Predictions of a model fitted to DFT for materials that may not exist:

Crystal & Symmetry & System & Theory & Remark & Result \\
\hline
Nd4C3O4 & P-1, #2 & rhodium-for-oxygen substitution (Rh_O), at the allowed chemical potentials that minimize its formation energy & ML-r2SCAN with HSE06 band edges & further charges may be stable & ΔHf (EF = E_VBM + Eg/2) 2.6 eV \\
Mn4Fe2Ga3 & I4/mmm & neutral Ga vacancy, Ga-rich & ML-r²SCAN & - & E_form 1.4 eV \\
OsO2 on ZnTe(001) & - & - & ML-r2SCAN with HSE06 band edges & this method failed a lab check & Schottky barrier to the conduction band 1.7 eV \\
NiCu2Au5 & P4/mmm, #123 & - & ML-r²SCAN & - & plasma frequency 6.2 eV \\
Sr4Au2O7 & P21/c, #14 & - & ML-r2SCAN+U & - & bulk modulus K 94 GPa \\
Si20.7Al17.4Y2.4O36.3N23.2 glass & - & - & ML-r²SCAN & a learned potential made the glass & zero-frequency dielectric constant 8 \\
AgBiS2 & R-3m & (0001) surface & ML-r2SCAN+rVV10 & - & γ_surf 0.5 J/m² \\
Ge6O3N6 & P63/m & (10-11) surface & ML-r2SCAN+rVV10 & - & ionization energy 6.5 eV \\
In3ZnBi4(100) slab & P-43m, #215 & - & ML-r2SCAN+rVV10 & - & WF 4.2 eV \\
Ga0.875In0.125P/GaP0.625As0.375 interface grown on Al0.1875Ga0.8125P(001) & - & - & ML-HSE06+SOC & this method failed a lab check & ΔEc (GaAs0.375P0.625 relative to In0.125Ga0.875P) 0.0 eV \\
amorphous SiO2/HfO2 with a mixed-oxide dipole layer (75% Na, 25% Nb) & - & - & ML-r²SCAN & a learned potential made the glass; this method failed a lab check; the HfO2 is largely crystalline & change in threshold voltage -1.37 V \\
FeCo2Ir & I-4m2, #119 & - & ML-r²SCAN & - & plasma frequency 5.1 eV \\